Surrogate-model predictions

With ML-predicted HSE06, we obtain for the nearest-neighbour configuration of C substituting for N and Fe at a site normally held by Al in wurtzite AlN (remark: shallow levels aren't counted) a 0/-1 charge-state transition energy above the VBM of 2.21 eV.
With estimated HSE06, we obtain for a V_O vacancy beside Ge at a Hf site in HfZrO4 [Pc] (an ordered alloy) (remark: shallow levels aren't counted) a -1/-2 ionization level above the VBM of 4.46 eV.